Machine-learning estimates, not calculations

Hf (0001) (P6_3/mmc)/BaTiSi3O9 (0001) (P-6c2) by ML-estimated r2SCAN+rVV10 (remark: this method failed a lab check: work of separation) => interface separation energy 2.73 J m⁻²
LaMg2 (111) (Fd-3m)/TaIr3 (111) (Pm-3m) by ML-estimated r2SCAN+rVV10 => interface separation energy 3.36 J m⁻²
TiAlN2 (001) (P4/mmm) [rock salt (100)]/Y3Ge5 (001) (Fdd2) by ML-estimated r2SCAN+rVV10 => interface separation energy 2.4 J m⁻²
Li (100) (Im-3m)/SiO2 (001) (I-42d) by ML-estimated r2SCAN+rVV10 (remark: this method failed a lab check: work of separation) => interface separation energy 3.18 J m⁻²
Sc2C (01-11) (P-3m1)/TaSe3 (001) (P2_1/m) by ML-estimated r2SCAN+rVV10 => interface separation energy 2.05 J m⁻²
Ho (0001) (P6_3/mmc)/MgI2 (0001) (P-3m1) by ML-estimated r2SCAN+rVV10 (remark: this method failed a lab check: work of separation) => interface separation energy 0.4 J m⁻²
Sr (001) bonded to Mo-ended SrMoO3 (001) by ML-estimated r2SCAN+rVV10 (remark: this method has passed no lab check, and failed one on pairs that react) => work of interfacial separation per unit area 1.63 J m⁻²
ScAl3 (111) (Pm-3m)/Sb2Te3 (0001) (R-3m) by ML-estimated r2SCAN+rVV10 (remark: this method failed a lab check: work of separation) => interface separation energy 0.78 J m⁻²
Pd (111) bonded to YF3 (010) by ML-estimated r2SCAN+rVV10 (remark: this method failed a lab check: a work of adhesion's change between two substrates) => work of interfacial separation per unit area 0.52 J m⁻²
W2B (101) (I4/mcm)/ErMg (100) (Pm-3m) by ML-estimated r2SCAN+rVV10 => interface separation energy 3.73 J m⁻²
I4122 CdAs2(100) on R-3m LaCuO2(11-20) by ML-estimated r2SCAN+rVV10 => interface separation energy 0.76 J m⁻²
CaAgP (10-10) (P-62m)/SrCuAs (11-20) (P6_3/mmc) by ML-estimated r2SCAN+rVV10 => interface separation energy 1.89 J m⁻²